Estimated by a model fitted to DFT

Compound, Functional, Remark, Interface separation energy [J/m^2]
Fd-3m YNi2(110) on F-43m TaRuSb(110), ML-r²SCAN+rVV10, this method failed a lab check: work of separation, 3.45
monoclinic TaSb2(20-1) on orthorhombic YGe(111), ML-r²SCAN+rVV10, -, 1.49